Output of a DFT surrogate for known or invented materials (not simulated directly):

compound	symmetry	functional	remark	result
YWRu2	Fm-3m	ML-r2SCAN	-	modulus of rigidity 57 GPa
rhombohedral NaScTe2	R3m	ML-TASK	-	estimated band gap E_g 1.5 eV
Mg3V9Cr3Cu5S27	Cmmm	ML-r2SCAN	-	bulk modulus B_0 88 GPa
Cr in the Cu matrix (T = 400 K)	-	ML-r2SCAN	-	Gibbs free energy of grain boundary segregation -0.3 eV
cubic Li2AgSn(111) slab	F-43m	ML-r2SCAN	-	H adsorption energy (r2SCAN) 0.0 eV
tetragonal Sc5NiPd4	P4/mmm	ML-r2SCAN	-	estimated band gap E_g 0.0 eV
melt-quenched amorphous Sr-Al-O-N (cation ratio Sr:Al = 80:20, N/(N+O) = 0.16)	-	ML-r2SCAN+rVV10	a learned potential made the glass	ΔE_form -2.7 eV per atom
hexagonal Pr5Bi3	P6_3/mcm	ML-HSE06	4f levels left out	estimated band gap E_g 0.0 eV